Estimated by a model fitted to DFT

We ran ML-predicted r²SCAN+rVV10 on Fdd2 Ba3P4(010) on Fm-3m ZrO2(111) and found that its work per unit area to separate the interface into two free surfaces is 0.73 J m-2.